These notes report only estimates from a machine-learned model of what the named methods would give, not calculations or measurements. Some random noise has been added.

Estimated work of separation (relaxed, with the impurity staying on whichever surface gives the lower energy) for the In(101)/C-ended tungsten carbide-type WC(0001) interface after the addition of C at an areal density of 3.0 nm^-2 (remark: this method has passed no lab check, and failed one on pairs that react) (ML-estimated r2SCAN+rVV10): 1.72 J/m2.
The value we adopt for the ML-estimated r2SCAN interfacial work of separation of a layer of Sn(100) on a substrate of V-ended V2AlC(0001) (211 MAX structure) with 1/2 ML of N sandwiched between them (remark: not checked against measurements) is 1.5 J/m2.
The value we adopt for the ML-estimated r2SCAN interfacial work of separation (both surfaces relaxed, impurity retained by the one that binds it more strongly) of rock salt-type ZrN(001) covered first with a sheet density of 4.8e14 B atoms per cm² and then with Li(110) (remark: not checked against measurements) is 1.6 J/m2.
For Bi(0001) on Ti-ended aluminium diboride-type TiB2(0001) with a sheet density of 1.3e15 Si atoms per cm² where the two meet (remark: this method has passed no lab check, and failed one on pairs that react), the relaxed separation energy per unit area expected from ML-estimated r2SCAN+rVV10 is 0.70 J/m2.
For a film of Fe(110) on Pd-ended delafossite-type PdCoO2(0001) with 10.2 H atoms per square nanometre at the interface (remark: not checked against measurements), the relaxed separation energy per unit area at the ML-estimated r2SCAN level of theory is about 3.4 J/m².
The ML-estimated r2SCAN number for the best-site segregation energy (interface minus semiconductor interior) of Mn at an interstitial site at the interface between Gd3Si5 and Ge(111) (remark: an idealized interface) is -3.6 eV.
When Cu3Au(111) on rutile-type IrO2(110) with Cl at 5.0 atoms per nm² trapped beneath the film (remark: not checked against measurements) is treated with ML-estimated r2SCAN, the relaxed separation work (lower of the values for leaving the impurity on the film or on the substrate) is 0.7 J/m2.
The ML-estimated HSE06 result for the pair binding energy (neutral charge states, negative if unbound) of a single Nb atom replacing Si in the first coordination shell of one P atom in place of a host Si atom in SiGe, ordered as zinc blende (the real alloy is random) is 0.5 eV.
Property: neutral-state binding energy; system: a complex of the Fe interstitial and Na substituting for Cd at nearest-neighbour separation in zinc-blende CdTe; ML-estimated HSE06 value: 1.68 eV.
Our ML-estimated HSE06 estimate of the neutral-pair binding energy (positive when the pair is more stable than its separate neutral parts) for the first-neighbour pair formed by one Ca atom in place of a host Ge atom and Zn at a site normally held by Ge in SiGe, ordered as zinc blende (the real alloy is random) is 1.2 eV.
The short answer is that the ML-estimated HSE06 overall binding energy for a cluster of two Bi and one C substituted next to a vacancy in Ge (Fd-3m) (remark: all defects neutral) is 3.8 eV.
The ML-estimated r2SCAN segregation energy (best interface site versus semiconductor bulk, negative values favour pile-up) for one Fe atom in an interstitial position sitting between the Rh film and the Ge(001) surface (remark: an idealized interface) is -3.0 eV.
The value we adopt for the ML-estimated HSE06 neutral-pair binding energy (positive when the pair is more stable than its separate neutral parts) of Se at a site normally held by Si next to Ba occupying one Ge site in SiGe, ordered as zinc blende (the real alloy is random) is 3.24 eV.
Method: ML-estimated r2SCAN+rVV10; property: work of separation (relaxed, with the impurity staying on whichever surface gives the lower energy); structure: the interface between Sn(100) and B-ended ScB2(11-21) (aluminium diboride structure) containing 9.5e14 Al atoms per square centimetre (remark: this method has passed no lab check, and failed one on pairs that react); value: 1.61 J/m².
For Pd(111) deposited over O at an areal density of 13.6 nm^-2 on rock salt-type TiN(110) (remark: this method has passed no lab check, and failed one on pairs that react), the relaxed work of separation expected from ML-estimated r2SCAN+rVV10 is 0.9 J/m2.
We consider one Bi atom in place of a host B atom with In occupying one B site as its nearest neighbour in BN (F-43m), for which the ML-estimated HSE06 defect binding energy (pair and separate parts all uncharged, positive means bound) is about 0.0 eV.
